A fitted model's guesses for known or invented materials (not first-principles results)

Within ML-DFT (r2SCAN), Te4YZr2 (R-3m) is found to have an estimated band gap of 0.00 eV. Ca3P6Sc2U (C2/m) (temperature: 300) was studied in ML-DFT (r2SCAN), where its average LTC at 300 K excluding isotope scattering, from r2SCAN Boltzmann transport calculations equals 9.2 W/m·K. Within ML-r²SCAN+rVV10, AgScSrTe3 (Cmcm) (remark: without LO-TO splitting) is found to have a highest optical phonon frequency at Γ of 199 cm^-1. Zr(0001) on GeO2(101) (rutile structure) was studied in ML-r²SCAN+rVV10 with HSE06 band edges, where its n-type Schottky barrier equals 0.43 eV. I4/mmm Cs2HgO2(101) on Pnma YCuS2(101), fit 2 was studied in ML-r²SCAN+rVV10 (remark: this method failed a lab check), where its interfacial work of separation equals 0.69 J/m^2. Within ML-r²SCAN+rVV10 with HSE06 band edges, a film of tetragonal MoO2(101) on tetragonal Sr4As2O(001), lattice match 2 (remark: this method failed a lab check) is found to have an n-type Schottky barrier of 0.79 eV. β-Al0.75In0.5Ga0.75O3/β-Al0.75In0.25GaO3, coherently strained to (010)-oriented β-Al0.75Ga1.25O3 was studied in an ML model of a dielectric-dependent hybrid+SOC (remark: this method failed a lab check), where its conduction band step from β-Al0.75In0.5Ga0.75O3 to β-Al0.75In0.25GaO3 equals 0.63 eV. Within ML-hybrid DFT (HSE06), Ca4BaThMo2O12 (P-1) is found to have an estimated band gap of 1.41 eV. CaGaMgPt (Amm2) was studied in ML-DFT (r2SCAN), where its bare plasma frequency ωpl equals 4.48 eV. Within an ML model of the study of adsorption in HSE06 (starting from r²SCAN's structures), the (0001) facet of Hf (P6_3/mmc) is found to have an adsorption energy E_ads of H at the HSE06 level of -1.22 eV. Y3Au2Al7 (R-3m) was studied in ML-DFT (r2SCAN), where its K0 equals 99 GPa. AuBi6O12 (R-3) was studied in ML-DFT (PBEsol), where its estimated band gap equals 0.00 eV.